{"compound": "anti-ThCr2Si2-type Gd2BiO2(001) deposited on trigonal TiS2(0001)", "method": "ML-r2SCAN+rVV10 with HSE06 band edges", "remark": "this method failed a lab check; 4f levels left out", "electron barrier [eV]": 0.2}
{"compound": "B2 HoRh(110) deposited on rhombohedral BaTiO3(11-20)", "method": "ML-r2SCAN+rVV10 with HSE06 band edges", "remark": "this method failed a lab check; 4f levels left out", "electron barrier [eV]": 0.2}
{"compound": "orthorhombic IrGe(001) deposited on monoclinic Ag2SiS3(001)", "method": "ML-r2SCAN+rVV10 with HSE06 band edges", "remark": "this method failed a lab check", "electron barrier [eV]": 1.2}
{"compound": "α-Ti3AlC2(0001) deposited on zinc-blende AlSb(111)B", "method": "ML-r2SCAN+rVV10 with HSE06 band edges", "remark": "this method failed a lab check", "electron barrier [eV]": 1.0}
{"compound": "hexagonal Ti5Si3(0001) deposited on CsCl-type TlCl(110)", "method": "ML-r2SCAN+rVV10 with HSE06 band edges", "remark": "this method failed a lab check", "electron barrier [eV]": 0.0}
{"compound": "tetragonal Nb5Te4(110) deposited on orthorhombic AlGaN2(100) [wurtzite (11-20)]", "method": "ML-r2SCAN+rVV10 with HSE06 band edges", "remark": "this method failed a lab check", "electron barrier [eV]": 1.9}
{"compound": "D03 LaMg3(111) deposited on trigonal GeO2(10-10), lattice match 3", "method": "ML-r2SCAN+rVV10 with HSE06 band edges", "remark": "this method failed a lab check", "electron barrier [eV]": 0.3}
{"compound": "marcasite-type NiSb2(101) deposited on rock-salt MgO(100)", "method": "ML-r2SCAN+rVV10 with HSE06 band edges", "remark": "this method failed a lab check", "electron barrier [eV]": 4.6}
{"compound": "cubic Cu3Au(100) deposited on tetragonal Ba2OTe(001)", "method": "ML-r2SCAN+rVV10 with HSE06 band edges", "remark": "this method failed a lab check", "electron barrier [eV]": 0.3}
{"compound": "bcc Li(110) deposited on cubic Cu3TaSe4(110)", "method": "ML-r2SCAN+rVV10 with HSE06 band edges", "remark": "this method failed a lab check", "electron barrier [eV]": 0.5}
{"compound": "hexagonal Nb2GaC(0001) deposited on tetragonal Bi2O2Se(103)", "method": "ML-r2SCAN+rVV10 with HSE06 band edges", "remark": "this method failed a lab check", "electron barrier [eV]": -0.5}
{"compound": "hexagonal Ti5Si3(10-10) deposited on trigonal Hf2N2S(01-11)", "method": "ML-r2SCAN+rVV10 with HSE06 band edges", "remark": "this method failed a lab check", "electron barrier [eV]": 0.1}
{"compound": "Fm-3m Cu(100) on Pnma LaYO3(001)", "method": "ML-r2SCAN+rVV10 with HSE06 band edges", "remark": "this method failed a lab check", "electron barrier [eV]": 3.1}
{"compound": "orthorhombic V3B4(001) deposited on cubic Cu3NbS4(100)", "method": "ML-r2SCAN+rVV10 with HSE06 band edges", "remark": "this method failed a lab check", "electron barrier [eV]": 0.9}
{"compound": "P4/mmm TiAlN2(001) [rock salt (100)] on I-42m Ag2ZnSnS4(001)", "method": "ML-r2SCAN+rVV10 with HSE06 band edges", "remark": "this method failed a lab check", "electron barrier [eV]": 0.2}
{"compound": "B27-TiB(001) deposited on cubic KZnF3(100)", "method": "ML-r2SCAN+rVV10 with HSE06 band edges", "remark": "this method failed a lab check", "electron barrier [eV]": 1.3}